Learned estimates of DFT results for materials that may not exist.

Task: estimate the ML-r2SCAN meta-GGA result for the hafnium aluminum nitride Hf6Al2N in Pbam, No. 55.
Answer: shear modulus G 75 GPa

Q: What does an ML model of a learned potential give for glassy Ge0.87Mg0.13O1.628N0.161?
A: The density is 3.47 g/cm³.

Task: estimate the ML-r2SCAN meta-GGA result for the neutral boron vacancy (V_B) in tin boride SnB2 in P63/mmc, No. 194 (B-rich).
Answer: defect formation energy 1.64 eV

Q: What does ML-HSE06 hybrid DFT give for erbium incorporated on the calcium sublattice (Er_Ca) in ordered Ba0.5Ca0.5O in Pnma, No. 62 (remark: further charges may be stable; 4f levels left out)?
A: The (+1/0) donor level above the valence band is 4.23 eV.

Task: estimate the ML-r2SCAN+rVV10 result for monolayer PtS2 on Al(100).
Answer: unrelaxed work of separation W_sep 0.82 J m⁻²

Task: estimate the ML model of the study of adsorption in HSE06 (starting from r2SCAN's structures) result for a (11-23)-oriented surface of vanadium nitride V3N2 in R-3c, No. 167.
Answer: E_ad of N using HSE06 -1.88 eV

Task: estimate the ML-r2SCAN+rVV10 result for single-layer SnO/Ti2CCl2.
Answer: unrelaxed work of separation W_sep 0.19 J m⁻²

Q: What does ML-r2SCAN+rVV10 give for the lithium cadmium chloride LiCdCl3 in Pnma, No. 62?
A: The estimated bandgap energy is 4.36 eV.

Q: What does ML-HSE06 with spin–orbit coupling give for the junction between AlAsSb (Sb content 37.5%) and InAlAs (In content 50%), (001) orientation, at the in-plane lattice constant of In0.375Ga0.625As (remark: this method failed a lab check)?
A: The VBM of AlAs0.625Sb0.375 relative to In0.5Al0.5As is 0.22 eV.

Q: What does ML-r2SCAN meta-GGA give for TiN on Ga2AsSb(001)?
A: The interfacial energy γ is 1.68 J m⁻².

Q: What does ML-r2SCAN+rVV10 give for the tetragonal PdS(110)/hexagonal Ru(0001) interface (remark: this method failed a lab check)?
A: The work of separation is 2.82 J m⁻².

Task: estimate the ML-r2SCAN meta-GGA result for the (101) surface of Ho2Ru3Ge5 in Ibam.
Answer: work function Φ 4.22 eV

Q: What does ML-r2SCAN meta-GGA give for amorphous Zr85Mo15 oxide (remark: a learned potential made the glass)?
A: The static k value is 22.5.

Q: What does ML-r2SCAN+rVV10 give for BaGa6Te10Se4 in P2/c, No. 13?
A: The estimated bandgap energy is 1.10 eV.

Task: estimate the ML-r2SCAN meta-GGA result for Mn2CrGa2Si3B in I-43m, No. 217.
Answer: K_0 139 GPa

Q: What does ML-r2SCAN+rVV10 give for the cubic LaRh2(100)/cubic BaTe(100) interface (remark: this method failed a lab check)?
A: The work of separation is 1.27 J m⁻².